Estimates, from a fitted model

For each compound: ML-estimated band gap [electronvolts]; ML-estimated shear modulus [gigapascals]; ML-estimated linear thermal expansion coefficient [10⁻⁶/K]
BaCa<sub>5</sub>S<sub>6</sub>, 4.13 37.9 13.6
Ti<sub>0.99</sub>P<sub>0.01</sub>O<sub>2</sub> (I4<sub>1</sub>/amd), 3.23 66 6.5
Zn<sub>0.9</sub>Cu<sub>0.1</sub>V<sub>2</sub>PbO<sub>7</sub>, 2.14 30.5 9.7
MnTe1.2Se0.8, 0.92 25.0 17.7
SrCo<sub>2</sub>As<sub>1.6</sub>P<sub>0.4</sub>O<sub>8</sub>, 3.13 36.7 11.6
Bi<sub>1.07</sub>Sb<sub>0.93</sub>Te<sub>3</sub> (R-3m), 0.16 19.4 15.6
Cu<sub>3</sub>NaBa<sub>2</sub>Se<sub>5</sub>, 0.42 19.4 21.2
Li<sub>0.18</sub>Zn<sub>0.82</sub>Ge<sub>1.1</sub>Ga<sub>0.9</sub>N<sub>3</sub> (P6<sub>3</sub>mc), 3.12 94 5.3
Na4.5Li1.5ZnSn2, 0.60 13.3 35.6
CsCo<sub>0.92</sub>Zn<sub>1.08</sub>Se<sub>2</sub> (I4/mmm), 1.41 14.9 22.6
AgGdSrSe<sub>3</sub>, 2.14 26.1 14.7
Zn4.6GaSn0.4O7, 3.06 50.0 5.9
MoLaN<sub>3</sub>, 1.08 74 8.8
Dy<sub>4</sub>Ni<sub>12.03</sub>O<sub>18.97</sub> (C2/m), 2.81 78 11.4
Cs<sub>2</sub>Sn<sub>0.85</sub>Pb<sub>0.15</sub>Cl<sub>6</sub>, 4.22 5.5 39.4
AlRbGeS<sub>4</sub>, 3.54 12.0 19.6